Machine-learning estimates, not calculations

TmNiSb(110) with a ZrN(100) overlayer / surrogate r2SCAN+rVV10 (remark: this method failed a lab check: work of separation) / work per unit area to separate the interface into two free surfaces: 1.78 J m⁻²